Estimated by a model fitted to DFT

estimated HSE06 predicts that Li on Hf's site next to Sn on Hf's site in monoclinic HfO2 (remark: shallow levels aren't counted) has a location of ε(0/-1) above the valence band edge of 1.1 eV.
ML-predicted HSE06 gives Cl at a site normally held by Ge as a nearest neighbour of N occupying one Ge site in germanium a neutral-state association energy of 2.43 eV.
ML-HSE06 predicts that a boron atom occupying a gallium site paired with indium substituting for gallium in β-Ga2O3 has a fixed-charge binding energy (q = +1) of 0.16 eV.
surrogate HSE06 gives the Al_Zr-Na_Zr pair in HfZrO4 in Pc (an ordered alloy) (remark: shallow levels aren't counted) a transition level for -1/-2 relative to the VBM of 1.35 eV.
estimated HSE06 gives a complex of an empty O lattice site and Mg on the Si sublattice at nearest-neighbour separation in sinoite (Si2N2O) (remark: shallow levels aren't counted) a distance of the +1/0 level below the conduction band of 6.1 eV.
estimated HSE06 gives the B_Ge-N_Si complex in SiGe, ordered as zinc blende (the real alloy is random) (remark: shallow levels aren't counted) a ε(0/-1) − E_V of 0.67 eV.
ML-estimated r2SCAN gives B atom at an interstitial site carrying total charge 0 in zinc-blende GaP a hopping barrier for long-range diffusion of 0.88 eV.
ML-estimated HSE06 predicts that the 1NN complex of one O atom in place of a host Cu atom with the As_Cu substitutional defect in cuprite Cu2O (remark: shallow levels aren't counted) has a transition level above valence band (+1/0) of 1.32 eV.
ML-HSE06 predicts that a vacancy of Zn next to interstitial F in B4 ZnO (remark: shallow levels aren't counted) has a -1/-2 level, VBM-referenced of 1.77 eV.
estimated HSE06 predicts that a complex of a single Si interstitial and one Cu atom in an interstitial position at nearest-neighbour separation in α-quartz SiO2 (remark: shallow levels aren't counted) has a -1/-2 level below the conduction band minimum of 0.18 eV.
ML-estimated HSE06 gives F at a C site beside B at a C site in 4H-SiC a pair binding energy (B_C(-1) + F_C(+1) → B_C–F_C(0)) of 1 eV.
ML-predicted HSE06 predicts that a vacant O site in the first coordination shell of K at an interstitial site in monoclinic ZrO2 has a binding energy (positive if they attract) (v_O(+2) + K_i(+1) → v_O–K_i(+3)) of 0.03 eV.